# Predictions of a model fitted to DFT for known or invented materials (not calculations)

Formula  Space group  Functional  Predicted band gap [eV]
Ni4Ga3Sb  R3, no. 146  ML-r2SCAN+rVV10  0.00